A fitted model's guesses for possibly hypothetical materials (not simulated directly).

TiO(CO3) (No. 14); ML-r2SCAN+rVV10; predicted band gap: 2.7 eV
Cr4CuBe7 (No. 127); ML-r2SCAN meta-GGA; predicted band gap: 0.0 eV
BaSrBiAsO6 (No. 146); ML-r2SCAN+rVV10; predicted band gap: 2.2 eV
Cs2Rb4Cu3Te12P3 (No. 2); ML-r2SCAN meta-GGA; predicted band gap: 0.8 eV
Sr2Ag4Zn3Cu (No. 115); ML-r2SCAN meta-GGA; predicted band gap: 0.0 eV
Rh4CuZnGe2 (No. 10); ML-r2SCAN meta-GGA; predicted band gap: 0.0 eV
C13H14Cl2CaN2 (Imm2); ML-r2SCAN+rVV10; predicted band gap: 3.5 eV
Ba3B2S6 (C2/m); ML-r2SCAN+rVV10; predicted band gap: 2.3 eV